orthorhombic perovskite-structured sodium tantalate (001) with a titanium aluminide (101) overlayer by ML-r2SCAN+rVV10 with HSE06 band edges => electron barrier -0.04 eV